# Learned estimates of DFT results

[ML-r2SCAN] LiTbSb (F-43m): bulk modulus = 51.6 GPa
[ML-r2SCAN] Ni2W(CN)8 (I4/mcm): bulk modulus = 37.4 GPa
[ML-r2SCAN] Nb3CrGe5B2 (I4mm): bulk modulus = 165 GPa
[ML-r2SCAN+rVV10] Ti4Sb6Te5Pb5Se15 (P21/m): bulk modulus = 33.4 GPa
[ML-r2SCAN] LiTaSF4 (P4/nmm): bulk modulus = 28.7 GPa
[ML-r2SCAN+rVV10] Ba2MgTe3 (Pnma): bulk modulus = 31.7 GPa
[ML-r2SCAN] Ti2ZnPd6Pt3 (P4/mmm): bulk modulus = 207 GPa
[ML-r2SCAN+rVV10] Pr14Al7In9Sb5Ru3 (Cmmm): bulk modulus = 71 GPa
[ML-r2SCAN] Rb3Mo2O8 (C2/m): bulk modulus = 25.1 GPa
[ML-r2SCAN] Li4MgGe (P6/mmm): bulk modulus = 33.0 GPa
[ML-r2SCAN+rVV10] C18H22N4O8 (P-1): bulk modulus = 17.1 GPa
[ML-r2SCAN] ScIr2B2 (I4/mmm): bulk modulus = 229 GPa
[ML-r2SCAN+rVV10] Se16H28Cd2N2O22P4 (P-1): bulk modulus = 22.2 GPa
[ML-r2SCAN] Sc3RuAg2 (P4/mmm): bulk modulus = 102 GPa
[ML-r2SCAN] Hf6Tl2O (Fm-3m): bulk modulus = 130 GPa
[ML-r2SCAN] Zn8FeCu3Ni3 (R-3m): bulk modulus = 132 GPa
[ML-r2SCAN] Rh5IrSe8 (P2/m): bulk modulus = 128 GPa
[ML-r2SCAN] Sr8Si11 (P4/mmm): bulk modulus = 47.7 GPa
[ML-r2SCAN] BaMg3In2 (C2/m): bulk modulus = 34.8 GPa
[ML-r2SCAN] NiIr2 (Immm): bulk modulus = 319 GPa
[ML-r2SCAN+rVV10] CaY2Zn3InSe8 (P4nc): bulk modulus = 57 GPa
[ML-PBEsol] TiTaO (P-1): bulk modulus = 214 GPa
[ML-r2SCAN] SrHf3Ge4 (P212121): bulk modulus = 98 GPa
[ML-r2SCAN+rVV10] RbScGeTe3 (P21/m): bulk modulus = 25.9 GPa